Rough figures, taken from calculations and perturbed at random

approximate r2SCAN predicts that Hf in interstitial configuration in charge state 0 in Si (Fd-3m) (diamond-cubic, unpaired electrons: 2) (remark: If the spin changes on the way, to 0 unpaired electrons, the barrier in HSE06 could be as low as 2.17 eV) has a migration enthalpy (in all three dimensions) of 2.03 eV.

approximate HSE06 gives the F_O-Sn_Ga complex in InGaZnO4 (P2/m) (an ordered alloy) an association energy for F_O(+1) + Sn_Ga(+1) + 2 e⁻ → F_O–Sn_Ga(0) of -0.24 eV.

approximate HSE06 predicts that Sr on the La sublattice next to a vacancy left by a missing O atom in rhombohedral LaAlO3 has a binding energy for all-neutral constituents of 3.93 eV.

approximate HSE06 gives a nearest-neighbor pair of a F_i interstitial and tin at a hafnium site in monoclinic HfO2 (remark: Sn_Hf–F_i can rearrange into a lower defect) a transition level above valence band (0/-1) of 1.34 eV.

approximate HSE06 predicts that the Mg-on-Hf substitution directly beside Ti at a site normally held by Hf in Hf0.5Zr0.5O2 in hafnia's polar orthorhombic form, with Hf and Zr in alternate (001) planes (remark: the host may rearrange around Mg_Hf–Ti_Hf(+1); the host may rearrange around Mg_Hf(+1); a lower state of Mg_Hf(+1) may be missing) has a pair binding energy (Mg_Hf(+1) + Ti_Hf(0) → Mg_Hf–Ti_Hf(+1)) of 0.53 eV.

approximate HSE06 predicts that a fluorine atom occupying an oxygen site next to the silicon vacancy in zircon (ZrSiO4) (remark: F_O–v_Si(+1) can rearrange into a lower defect; the host may rearrange around F_O–v_Si(+1); F_O–v_Si can rearrange into a lower defect) has a +1/0 ionization level above the VBM of 1.06 eV.

approximate HSE06 gives Al on Y's site next to Zr on Y's site in bixbyite Y2O3 a pair binding energy (Al_Y(-1) + Zr_Y(0) → Al_Y–Zr_Y(-1)) of 0.56 eV.

approximate r2SCAN predicts that interstitial W in charge state +6 in SnO2 (P42/mnm) (rutile) (remark: r2SCAN's barrier changed by -0.32 eV from the smaller supercell to the larger, so it may not be converged in the cell's size; In r2SCAN another form that isn't compact lies up to 0.2 eV below the one that the barrier counts from; The lowest form's or the saddle's largest moves, in the smaller cell and then in HSE06, add up to over 0.8 Å, so HSE06's value is less sure) has a migration barrier (within the (0 0 1) plane) of 1.54 eV.

approximate HSE06 predicts that the nearest-neighbour configuration of the Sn vacancy and a single Sn vacancy in litharge-type SnO (remark: the host may rearrange around v_Sn–v_Sn(-2); v_Sn–v_Sn(-4) may not be converged) has a charge transition level (-2/-4) below the conduction band minimum of 0.55 eV.

approximate HSE06 gives substitutional gallium on the arsenic sublattice in zinc-blende GaAs a transition level above valence band (-1/-2) of 0.86 eV.

approximate HSE06 gives the B-on-Al substitution as a nearest neighbour of C on the N sublattice in 2H-AlN a binding energy, neutral complex from neutral partners of 1.12 eV.

approximate HSE06 predicts that a complex of a nitrogen atom occupying an oxygen site and the aluminum vacancy in θ-Al2O3 (remark: N_O–v_Al can rearrange into a lower defect) has a thermodynamic charge transition level (+1/0) from the valence band of 2.38 eV.

approximate HSE06 predicts that O vacancy in Si2N2O (Cmc21) has a E(-1/-2) − E_VBM of 6.19 eV.

approximate r2SCAN predicts that Ge_Nb + V_Nb complex in Nb (bcc) has a migration barrier (in all three dimensions) of 0.89 eV.

approximate HSE06 predicts that the nearest-neighbour pair of a single In atom replacing Ga and S substituting for O in β-Ga2O3 has a +2/0 thermodynamic level (from VBM) of 1.57 eV.

approximate HSE06 predicts that Ge migration by the interstitial mechanism in La2O3 (P-3m1) (hexagonal, charge +4) (remark: The lowest form's or the saddle's largest moves, in the smaller cell and then in HSE06, add up to over 0.8 Å, so HSE06's value is less sure) has a kinetic barrier to long-range diffusion (within the (0 0 1) plane) of 1.94 eV.

approximate HSE06 gives P-site N with an adjacent P vacancy carrying total charge -1 in zinc-blende InP a migration enthalpy (in all three dimensions) of 1.81 eV.

approximate HSE06 gives Li on the Zn sublattice directly beside Li occupying one Zn site in wurtzite ZnO (remark: Li_Zn probably holds its hole too weakly here) an association energy for Li_Zn(-1) + Li_Zn(-1) → Li_Zn–Li_Zn(-2) of -0.5 eV.

approximate HSE06 predicts that the first-neighbour pair formed by the O-on-C substitution and a vacancy on the Si sublattice in 4H-SiC (P63mc) (remark: v_Si can rearrange into a lower defect) has a binding energy for O_C(+1) + v_Si(-1) → O_C–v_Si(0) of 4.53 eV.

approximate r2SCAN predicts that In in interstitial configuration in the +3 charge state in ZnTe (zinc-blende) (remark: In r2SCAN a form with the displaced host atom further from the guest, or the host further rearranged, lies up to 0.9 eV below the lowest compact form) has a migration enthalpy (in all three dimensions) of 0.58 eV.

approximate HSE06 gives a complex of N on the O sublattice and the Zr_Sc substitutional defect at nearest-neighbour separation in cubic Sc2O3 (Ia-3) a binding energy of the neutral pair of 3.65 eV.

approximate HSE06 predicts that a V_Sr vacancy in antiferrodistortive SrTiO3 (remark: sensitive to the host's soft mode; the perfect host can distort, which the reference lacks; the host may rearrange around v_Sr(0)) has a position of the 0/-2 level above the VBM of 0.69 eV.

approximate HSE06 gives Ru_i [0] in ZnSe (zinc-blende, unpaired electrons: 2) a kinetic barrier to long-range diffusion (in all three dimensions) of 0.54 eV.

approximate HSE06 gives the N_O-V_In pair in bixbyite In2O3 a E_B (neutral) of 3.51 eV.